Rough figures, taken from calculations and perturbed at random

## HfO2 (Pca21), N replacing an O atom beside substitutional C on the O sublattice
approximate HSE06 results
binding energy (positive if they attract) (between neutral defects): 3.84 eV

## 4H-SiC, scandium at a silicon site paired with interstitial hydrogen
approximate HSE06 results
remark: at or just beyond a band edge in HSE06
transition level below conduction band (+1/0): 3.08 eV